# Surrogate-model predictions for real and hypothetical materials

formula  method  remark  separation work [J m⁻²]
film of Rh(001) on TaN-terminated TaN(10−11) (tungsten carbide type)  ML-r2SCAN+rVV10  this method failed a lab check  4.6
Nb(110) on Si-ended CoSi(111) (FeSi structure)  ML-r2SCAN+rVV10  this method failed a lab check  4.5
film of Au(001) on V-terminated 211 MAX-type V2AlC(0001)  ML-r2SCAN+rVV10  this method failed a lab check  4.3
film of Pt3Sn(111) on fluorite-type SrF2(111)  ML-r2SCAN+rVV10  this method failed a lab check  0.5